1. triclinic zinc pyrovanadate (space group P1): ML-r²SCAN gap slope with pressure -31 meV/GPa